{"compound": "amorphous SiO2/HfO2 with a mixed-oxide dipole layer (50% Ge, 50% Tm, 10.9×10¹⁴ cations/cm²)", "method": "ML-r2SCAN", "remark": "a learned potential made the glass; this method failed a lab check; the HfO2 is largely crystalline", "threshold-voltage change (ΔVTH) [V]": -0.130}
{"compound": "Mn2NbCo3Si3", "space_group": "Pnma", "method": "ML-r2SCAN", "shear modulus G [GPa]": 106}
{"compound": "C6H4Br2Zn", "space_group": "P21/c", "method": "ML-r2SCAN+rVV10", "conduction-band effective mass [mₑ]": 2.9}
{"compound": "CeS4Al8(1 1 2)", "space_group": "I4/mmm, tetragonal", "method": "ML-RPBE", "RPBE-calculated oxygen adsorption energy ΔE_O* [eV]": -1.74}
{"compound": "bilayer V2Se", "method": "ML-r2SCAN+rVV10", "remark": "this method failed a lab check", "work of adhesion (Wad) [J/m^2]": 0.489}
{"compound": "LaNi3OAl", "space_group": "P2/m, monoclinic", "method": "ML-r2SCAN", "bulk modulus B0 [GPa]": 133}
{"compound": "Li4GeS4", "space_group": "P-1", "method": "ML-r2SCAN+rVV10", "conduction-band effective mass [mₑ]": 0.92}
{"compound": "BaLa2ZnS5", "space_group": "I4/mcm, tetragonal", "system": "F_S", "method": "ML-HSE06", "remark": "further charges may be stable", "E(+/0) - E_VBM [eV]": 2.34}
{"compound": "Al0.0625Ga0.9375As/GaAs on InP(001)", "method": "ML-HSE06+SOC", "remark": "this method failed a lab check", "VBO (Al0.0625Ga0.9375As − GaAs) [eV]": -0.03}
{"compound": "Fm-3m Cu(111) on P-3m1 PtS2(0001)", "method": "ML-r2SCAN+rVV10 with HSE06 band edges", "remark": "this method failed a lab check", "n-type Schottky barrier [eV]": 0.52}
{"compound": "Zn3Pd4Bi", "space_group": "R-3m, rhombohedral", "method": "ML-r2SCAN", "bulk modulus B0 [GPa]": 129}
{"compound": "LiBa2ReO6", "space_group": "I4/m, tetragonal", "method": "ML-r2SCAN", "optical dielectric constant": 4.49}